Every entry in this file is a machine-learned estimate of what the listed functional would return, not a calculated or measured result. Some random noise has been added.

Next is the Mg–Ag complex (Mg_Zn–Ag_Zn) in wurtzite zinc monoxide, where ML-HSE06 puts the binding energy Eb (neutral defects, energy released on pairing) at about 0.72 eV.
ML-r²SCAN+rVV10 film-substrate work of separation (including relaxation, with the impurity remaining on the surface where it is more stable) for Cu (111) on LiTaO₃ (10-10) (lithium niobate type) with H at 0.42 monolayer coverage trapped beneath the film (remark: this method failed a lab check: a work of adhesion's change between two substrates): 0.8 J m⁻².
Based on ML-HSE06, the binding energy of the complex (neutral defects, energy cost of separating the pair) for Sc on Zn's site next to Ti on Zn's site in ZnTe (F-43m) is estimated at 0.98 eV.
We report the ML-HSE06 full dissociation energy (cost of separating the cluster into a vacancy and individual dopants, all neutral) for a complex of one vacancy and three Ge and one Bi on adjoining lattice sites in diamond cubic Si (Fd-3m) as 3.4 eV.
Within ML-r2SCAN, the segregation energy per dopant atom for the Co_i defect at the interface between Ta₀.₇Ga₀.₃O₂.₂ and Si (100) (remark: an idealized interface; a learned potential made the glass) comes to -0.4 eV.
Applied to TaN (001) (rock salt structure) coated with CuZn (110), with 12.1 atoms of S per square nanometre at the boundary (remark: not checked against measurements), ML-r2SCAN gives the relaxed adhesion energy (work per area to split the interface, minimized over which surface keeps the impurity) as about 0.5 J m⁻².
ML-r²SCAN+rVV10 interfacial work of separation (both surfaces relaxed, impurity retained by the one that binds it more strongly) for a layer of Sb (0001) on a substrate of NaCl (001) (rock salt type) with 5.6 atoms of C per square nanometre sandwiched between them (remark: this method failed a lab check: a work of adhesion's change between two substrates): 0.4 J m⁻².
The ML-HSE06 functional places the pair binding energy (neutral charge states, negative if unbound) for one Nb atom in place of a host W atom in the first coordination shell of a single H atom replacing Se in monolayer WSe₂ at 0.9 eV.
Turning to interstitial S paired with interstitial C (S(i)–C(i)) in zinc blende GeSi (ordered alloy structure), the ML-HSE06 binding energy (positive if they attract) (between neutral defects) amounts to about 1.7 eV.
The predicted relaxed work of separation (cost per unit area of detaching the film, with the impurity on the more favourable face) for an overlayer of Fe (110) on HfC (001) (rock salt type) with H at a coverage of 1/4 ML at the buried interface (remark: this method has passed no lab check, and failed one on pairs that react), using ML-r²SCAN+rVV10, is 2.62 J m⁻².
Question: For In_Al-Zn_i in theta-Al2O3, what is the pairing energy (neutral pair from neutral constituents, positive = bound) in ML-HSE06? Answer: about 0.94 eV.
As for a chlorine–gold defect pair (Cl_i–Au_Hf) in HfSiO4 (I41/amd, #141), the pair binding energy (energy cost of separating the pair) for neutral defects with ML-HSE06 comes out at 2.28 eV.
